Machine-learning estimates for real and hypothetical materials (not calculations)

With ML-r2SCAN, we obtain for ZnIn12Co2SnPd10 (space group Fddd) a plasma frequency of 4.36 eV. With ML-r2SCAN, we obtain for In on GaSb(001) an interface energy of 0.21 J/m^2. With ML-r²SCAN+U, we obtain for the (10-2) surface of TeMoO6 (space group P2_1) an ionization potential (IP) of 8.38 eV. With ML-r2SCAN, we obtain for the (10-14) surface of Zr2Cr10Se15S3 (space group R-3m) an adsorption energy E_ads of O at the r2SCAN level of -0.13 eV. Calculations on BaSr3GaBi3IrPd2 (space group P4/mmm) with ML-r²SCAN+rVV10 yield a shear modulus of elasticity of 25.5 GPa. Calculations on Pb3MgSe4 (space group R-3m) with ML-r²SCAN+rVV10 yield an average LTC at 300 K excluding isotope scattering, from r2SCAN Boltzmann transport calculations of 1.04 W/m·K. Calculations on ZrGa2/diamond(111) with ML-r2SCAN yield an interface energy of 3.19 J/m^2. Calculations on LaCu (space group Pm-3m) with ML-r2SCAN yield a plasma frequency of 5.35 eV. Calculations on P63/mmc CuScO2(10-10) on I-43m Ca4Al6O13(100) with ML-r²SCAN+rVV10 with HSE06 band edges yield a barrier height for holes going from CuScO2 to Ca4Al6O13 of 1.97 eV. Calculations on W7O18(AsO4)2 (space group P321) with ML-r²SCAN+U yield a total (electronic + ionic) dielectric constant of 32.1. With ML-HSE06, we obtain for Ni3Ac2Pt (space group P-1) a predicted Eg of 0.00 eV. Calculations on the interface of Sr0.5Pb0.5Zr0.75Ti0.25O3 with PbTi0.75Hf0.25O3, strained to KNbO3 (001) with an ML model of a dielectric-dependent hybrid with spin–orbit coupling (remark: this method failed a lab check) yield a barrier height for holes going from Sr0.5Pb0.5Zr0.75Ti0.25O3 to PbHf0.25Ti0.75O3 of 0.00 eV. With ML-r²SCAN+rVV10 with HSE06 band edges, we obtain for cubic antiperovskite Ca3PN(100) on a cubic perovskite RbCaF3(100) substrate a barrier height for holes going from Ca3PN to RbCaF3 of 6.57 eV. With ML-r2SCAN, we obtain for the (201) surface of PdPt3B2 (space group Pm) an electron work function of 5.26 eV. With ML-r²SCAN with HSE06 band edges, we obtain for Ni4B3/3C-SiC(110) (remark: this method failed a lab check) an n-type Schottky barrier height of 0.61 eV. Calculations on non-crystalline Sc0.61Hf0.39O1.051N0.429 with ML-r2SCAN (remark: a learned potential made the glass) yield a DC dielectric constant of 23.0. Calculations on a neutral In-site vacancy (VIn) in LaMg6In4 (space group P-6m2) (at the In-rich extreme) with ML-r2SCAN yield a formation energy E_f of 0.94 eV. With ML-r²SCAN+U, we obtain for MnScO4 (space group P2_1/c) a shear modulus of elasticity of 82 GPa. With ML-r²SCAN+rVV10 with HSE06 band edges, we obtain for a P-site vacancy (VP) in MgCdP2S6 (space group C2) (optimal growth conditions for forming the defect) (remark: further charges may be stable) an energy of defect formation with the Fermi level at the gap centre of 2.12 eV. Calculations on MoSi2N4 monolayer contacted by VS2 with ML-r²SCAN+rVV10 with HSE06 band edges (remark: this method failed a lab check) yield an n-type Schottky barrier height of 1.86 eV. With ML-r2SCAN, we obtain for Sr5Al6O14 (space group Cmc2_1) a bulk modulus of 99 GPa. Calculations on amorphous SiO2/HfO2 with a mixed-oxide dipole layer (75% Gd, 25% Ca) with ML-r2SCAN (remark: a learned potential made the glass; this method failed a lab check; the HfO2 is largely crystalline) yield a threshold voltage shift of -0.592 V. Calculations on AgMgAlF6 (space group P-31c) with ML-HSE06 yield an ion-clamped dielectric constant of 2.02. With ML-r2SCAN, we obtain for amorphous SiO2/HfO2 with a mixed-oxide dipole layer (50% Nd, 50% Sc) (remark: a learned potential made the glass; this method failed a lab check; the HfO2 is largely crystalline) a threshold voltage shift of -0.381 V.